Predictions of a model fitted to DFT for materials that may not exist (not calculations)

Formula, Functional, Remark, Hole barrier from the first layer into the second [eV]
"Ge₀.₉₃₇₅Si₀.₀₆₂₅/In₀.₅Al₀.₃₇₅Ga₀.₁₂₅As₀.₈₇₅Sb₀.₁₂₅ interface, strained to Sn (001)", ML-HSE06+SOC, this method failed a lab check, 0.69
"MgS/Ge₀.₅Si₀.₅ interface, strained to Al₀.₃₇₅Ga₀.₆₂₅P (001)", ML-HSE06+SOC, this method failed a lab check, -2.40
Al0.75Ga0.25As0.1875P0.8125/GaP on GaP(001), ML-HSE06+SOC, this method failed a lab check, -0.27
"Cd₀.₃₇₅Zn₀.₆₂₅Se/Mg₀.₇₅Zn₀.₂₅Se interface, strained to InP (110)", ML-HSE06+SOC, this method failed a lab check, 0.64
"Mg₀.₇₅Zn₀.₂₅Se/InP interface, strained to AlAs₀.₈₇₅P₀.₁₂₅ (001)", ML-HSE06+SOC, this method failed a lab check, -1.16
In0.0625Al0.9375As/GaP0.5Sb0.5 on GaAs(001), ML-HSE06+SOC, this method failed a lab check, -0.93
"Ga₀.₇₅In₀.₂₅N/Al₀.₆₈₇₅In₀.₃₁₂₅N interface, strained to In₀.₁₈₇₅Al₀.₈₁₂₅N (10−10)", ML-HSE06+SOC, this method failed a lab check, 0.31
InAs/Hg0.1875Cd0.8125Se on In0.0625Al0.9375As0.875Sb0.125(001), ML-HSE06+SOC, this method failed a lab check, 0.70
"Sn₀.₀₆₂₅Si₀.₉₃₇₅/Ge₀.₁₂₅Si₀.₈₇₅ interface, strained to Si₀.₂₅Ge₀.₇₅ (001)", ML-HSE06+SOC, this method failed a lab check, 0.01
"Al₀.₆₈₇₅Ga₀.₃₁₂₅P₀.₆₂₅Sb₀.₃₇₅/ZnTe₀.₁₂₅Se₀.₈₇₅ interface, strained to In₀.₆₂₅Ga₀.₃₇₅P (110)", ML-HSE06+SOC, this method failed a lab check, 0.78
"Ge₀.₀₃₁₂₅Si₀.₉₆₈₇₅/Si₀.₂₁₈₇₅Ge₀.₇₁₈₇₅Sn₀.₀₆₂₅ interface, strained to InP (001)", ML-HSE06+SOC, this method failed a lab check, -0.38
"AlAs/AlSb₀.₂₅As₀.₇₅ interface, strained to Al₀.₄₃₇₅Ga₀.₅₆₂₅As (001)", ML-HSE06+SOC, this method failed a lab check, -0.53